Estimates, from a fitted model

# ML-estimated elastic constant C33 [GPa]; ML-estimated thermal conductivity [W/(m K)]
ONi2, 280, 23.9
ytterbium neodymium oxide (YbNdO3), 252, 3.22
BaCd2O5Si, 160, 2.08
N11Na9Si6, 161, 5.2
Ce-Tl-V-Ga compound Ce3Tl9VGa2, 92, 4.70
Er4Ge2O7S3, 216, 2.22
Zn-Mg compound Zn0.4Mg0.6, 103, 49.4
K3AgCr2O8, 57, 1.14
chromium indium sulfide (Cr0.96In0.04S0.92), 154, 3.02
potassium zinc chloride (KZnCl3), 32.6, 0.89
La1.8Bi0.2O2Te, 105, 2.48
BrFMn, 52, 2.32
tetragonal iron platinum oxide (Fe0.8Pt0.2O2) [P4_2/mnm, No. 136], 446, 10.9
tetragonal Tb-Ta-Cd-Sn compound Tb2TaCd4Sn2 [I4/mmm, No. 139], 130, 17.3
AgKO4S, 73, 1.06
Nd-Os-Pb compound NdOs2Pb2, 179, 9.6